Neural-network predictions for materials that may not exist (not calculations):

| Compound | Symmetry | System | Method | Result |
|---|---|---|---|---|
| hexagonal YBO3 | P6_322, #182 | - | ML-r2SCAN meta-GGA | isotopically pure average lattice thermal conductivity at 300 K (r2SCAN, BTE) 6.3 W/m-K |
| tetragonal GaNaSe2 | I4/mcm, #140 | - | ML-r²SCAN+rVV10 | isotopically pure average lattice thermal conductivity at 300 K (r2SCAN, BTE) 1.68 W/m-K |
| orthorhombic CoSr4AsO8 | Cmmm, #65 | at 300 K | ML-r²SCAN+U | isotopically pure κph 4.7 W/m-K |
| orthorhombic Fe3Sr2O3S2 | Pbam, #55 | at 300 K | ML-r2SCAN meta-GGA | isotopically pure κph 2.15 W/m-K |
| monoclinic ErSr2SbO6 | P2_1/c, #14 | at 300 K | ML-r2SCAN meta-GGA | isotopically pure κph 3.7 W/m-K |
| orthorhombic Cd2RaSb2 | Pnma, #62 | temperature: 300 | ML-r²SCAN+rVV10 | isotopically pure average lattice thermal conductivity at 300 K (r2SCAN, BTE) 0.70 W/m-K |
| monoclinic TiPb3O6 | Cc, #9 | at 300 K | ML-r2SCAN meta-GGA | isotopically pure κph 1.32 W/m-K |
| tetragonal InMn2LiRb3F11 | P4/nmm, #129 | at 300 K | ML-r²SCAN+U | isotopically pure κph 1.10 W/m-K |
| orthorhombic Sr2BiMnF8 | Fmmm, #69 | at 300 K | ML-r²SCAN+U+rVV10 | isotopically pure κph 1.70 W/m-K |
| triclinic Be4MgSrP4 | P-1, #2 | at 300 K | ML-r2SCAN meta-GGA | isotopically pure κph 5.5 W/m-K |
| orthorhombic HTaO2 | Pbcm, #57 | at 300 K | ML-r2SCAN meta-GGA | isotopically pure κph 21.6 W/m-K |
| rhombohedral Ta3MgNd3PbO14 | R-3m, #166 | temperature: 300 | ML-r2SCAN meta-GGA | isotopically pure average lattice thermal conductivity at 300 K (r2SCAN, BTE) 1.84 W/m-K |
| monoclinic MgRaB12O8N8 | C2, #5 | temperature: 300 | ML-r2SCAN meta-GGA | isotopically pure average lattice thermal conductivity at 300 K (r2SCAN, BTE) 11.6 W/m-K |
| monoclinic OsMn4TiY4Ba2O16 | Pm, #6 | at 300 K | ML-r²SCAN+U | isotopically pure κph 2.31 W/m-K |
| orthorhombic VCa2N3 | Cmc2_1, #36 | - | ML-r2SCAN meta-GGA | isotopically pure average lattice thermal conductivity at 300 K (r2SCAN, BTE) 9.9 W/m-K |
| trigonal Na4UO11C3 | - | at 300 K | ML-r²SCAN+U | isotopically pure κph 1.05 W/m-K |
| LiCu2NbS4 | I-4 | at 300 K | ML-r²SCAN+rVV10 | isotopically pure κph 3.4 W/m-K |
| tetragonal Bi2InO4Br | P4/mmm, #123 | at 300 K | ML-r2SCAN meta-GGA | isotopically pure κph 6.2 W/m-K |
| hexagonal W3Zn2O8 | P6_3mc, #186 | temperature: 300 | ML-r2SCAN meta-GGA | isotopically pure average lattice thermal conductivity at 300 K (r2SCAN, BTE) 11.9 W/m-K |
| monoclinic Ta2CoZn2O8 | C2/c, #15 | at 300 K | ML-r²SCAN+U | isotopically pure κph 4.1 W/m-K |
| InAl(BO3)2 | R-3 | temperature: 300 | ML-r2SCAN meta-GGA | isotopically pure average lattice thermal conductivity at 300 K (r2SCAN, BTE) 19.5 W/m-K |
| triclinic ordered BeHg0.5Cd0.5S2 | P1, #1 | - | ML-r2SCAN meta-GGA | isotopically pure average lattice thermal conductivity at 300 K (r2SCAN, BTE) 3.20 W/m-K |
| AlSbTe | Pnma | temperature: 300 | ML-r2SCAN meta-GGA | isotopically pure average lattice thermal conductivity at 300 K (r2SCAN, BTE) 6.1 W/m-K |
| rhombohedral MgSi10C10 | R3m, #160 | - | ML-r2SCAN meta-GGA | isotopically pure average lattice thermal conductivity at 300 K (r2SCAN, BTE) 139 W/m-K |
| trigonal IrSrPO6 | P312, #149 | at 300 K | ML-r²SCAN+U | isotopically pure κph 6.0 W/m-K |
| pyrochlore Nb2Ca2O7 | - | at 300 K | ML-r2SCAN meta-GGA | isotopically pure κph 2.78 W/m-K |
| orthorhombic CuKB5P3Se2S3 | Pmm2, #25 | at 300 K | ML-r2SCAN meta-GGA | isotopically pure κph 5.8 W/m-K |
| triclinic Cu2ZnSi4Se2S8 | P1, #1 | at 300 K | ML-r2SCAN meta-GGA | isotopically pure κph 5.5 W/m-K |
| trigonal SnInTe3 | P-31m, #162 | - | ML-r²SCAN+rVV10 | isotopically pure average lattice thermal conductivity at 300 K (r2SCAN, BTE) 1.35 W/m-K |
| AuAlSi2As4 | Pc | - | ML-r2SCAN meta-GGA | isotopically pure average lattice thermal conductivity at 300 K (r2SCAN, BTE) 2.70 W/m-K |
| Zn2CuAg3P16 | P21/c | at 300 K | ML-r2SCAN meta-GGA | isotopically pure κph 0.82 W/m-K |
| monoclinic Cu3Ca2Si4P2O18 | P2_1/c, #14 | at 300 K | ML-r²SCAN+U | isotopically pure κph 2.31 W/m-K |